| Compound | Functional | Valence offset (film less substrate) [eV] |
|---|---|---|
| I-42d CaGeN2(001) on P4/nmm SrTiN2(001) | ML-r²SCAN+rVV10 with HSE06 band edges | -0.38 |
| hexagonal InN(11-20) deposited on pyrochlore Ca2Nb2O7(110) | ML-r²SCAN+rVV10 with HSE06 band edges | 0.39 |
| R-3m B(10-11) on P63mc GaN(10-10) | ML-r²SCAN+rVV10 with HSE06 band edges | 2.12 |
| Fm-3m LiBr(100) on Fd-3m C(110) | ML-r²SCAN+rVV10 with HSE06 band edges | -0.20 |